These calculated values have been blurred a little, so none is exact

{"formula": "zinc-blende ZnSe", "case": "complex of the V_Se defect and a vacancy left by a missing Zn atom at nearest-neighbour separation", "xc": "approximate HSE06", "fixed-charge binding energy (q = +1) [eV]": 1.34}
{"formula": "4H-SiC", "case": "first-neighbour pair formed by a single C atom replacing Si and one Ga atom in place of a host Si atom", "xc": "approximate HSE06", "binding energy of the pair in charge state 0 [eV]": 0.12}
{"formula": "α-quartz SiO2", "case": "Ga_Si substitutional defect immediately neighbouring interstitial H", "xc": "approximate HSE06", "fixed-charge binding energy for Ga_Si(-1) + H_i(+1) → Ga_Si–H_i(0) [eV]": 2.18}
{"formula": "hexagonal La2O3", "sg": "P-3m1", "case": "nearest-neighbor pair of Sr replacing a La atom and F on the O site", "xc": "approximate HSE06", "remark": "a level of F_O(0) may be missing", "binding energy (positive if they attract) (between neutral defects) [eV]": 4.95}
{"formula": "zinc-blende InP", "case": "C on P's site next to Si on In's site", "xc": "approximate HSE06", "binding energy (positive if they attract) (Fermi level at mid-gap) [eV]": 0.55}
{"formula": "wurtzite GaN", "case": "Si in place of one Ga atom paired with a F interstitial", "xc": "approximate HSE06", "remark": "F_i can rearrange into a lower defect", "binding energy for E_F pinned at mid-gap [eV]": 0}
{"formula": "HfO2", "sg": "Pca21", "case": "F replacing an O atom paired with a V_Hf vacancy", "xc": "approximate HSE06", "remark": "F_O–v_Hf can rearrange into a lower defect; v_Hf can rearrange into a lower defect", "fixed-charge binding energy (q = -1) [eV]": 0.86}
{"formula": "θ-Al2O3", "case": "oxygen vacancy", "xc": "approximate HSE06", "position of the 0/-1 level above the VBM [eV]": 5.8}
{"formula": "rutile TiO2", "case": "Nb_Ti-V_Ti complex", "xc": "approximate HSE06", "remark": "sensitive to the host's soft mode; the host may rearrange around Nb_Ti–v_Ti(+1)", "+1/-3 level below the conduction band minimum [eV]": 2.08}
{"formula": "HfZrO4", "sg": "Pc", "case": "yttrium in place of one hafnium atom beside a fluorine atom occupying an oxygen site, an ordered alloy", "xc": "approximate HSE06", "(+1/0) level measured from the valence band maximum [eV]": 0.69}
{"formula": "silicon", "case": "C at an interstitial site with the C_i defect as its nearest neighbour", "xc": "approximate HSE06", "energy gain upon C_i(-1) + C_i(0) → C_i–C_i(-1) [eV]": 3.08}
{"formula": "β-Ga2O3", "case": "In substituting for Ga paired with an O_i interstitial", "xc": "approximate HSE06", "complex binding energy for total charge +1 [eV]": -0.5}
{"formula": "InGaZnO4", "sg": "P2/m", "case": "first-neighbour pair formed by one N atom in place of a host O atom and W occupying one In site, an ordered alloy", "xc": "approximate HSE06", "remark": "N_O–W_In(+5) is lower with its parts further apart; the host may rearrange around N_O–W_In(+5); N_O–W_In(+5) may not be converged", "+5/+2 thermodynamic level below the CBM [eV]": 3}
{"formula": "beta-Si3N4", "case": "C_N-Mg_Si pair", "xc": "approximate HSE06", "remark": "C_N–Mg_Si(+3) can rearrange into a lower defect; C_N–Mg_Si can rearrange into a lower defect", "+3/+2 thermodynamic level (from VBM) [eV]": 0.26}
{"formula": "SiGe, ordered as zinc blende (the real alloy is random)", "case": "F interstitial next to the V_Si defect", "xc": "approximate HSE06", "remark": "v_Si–F_i(+1) can rearrange into a lower defect; v_Si–F_i(0) can rearrange into a lower defect", "+1/0 thermodynamic level (from VBM) [eV]": 0.88}
{"formula": "2H-AlN", "case": "Li on Al's site next to Y on Al's site", "xc": "approximate HSE06", "remark": "the host may rearrange around Li_Al–Y_Al(+2); the host may rearrange around Li_Al–Y_Al(+1)", "distance of the +2/+1 level below the conduction band [eV]": 5.36}
{"formula": "wurtzite ZnO", "sg": "P63mc", "case": "S occupying one O site adjacent to the V_Zn defect", "xc": "approximate HSE06", "remark": "S_O–v_Zn(+4) can rearrange into a lower defect; S_O–v_Zn(+4) may not be converged; S_O–v_Zn can rearrange into a lower defect; the host may rearrange around S_O(+2)", "association energy for S_O(+2) + v_Zn(+1) + h⁺ → S_O–v_Zn(+4) [eV]": 6.22}
{"formula": "bixbyite Sc2O3", "case": "aluminum on the scandium site next to a Zr_Sc substitution", "xc": "approximate HSE06", "binding energy of the 0 complex [eV]": 0.11}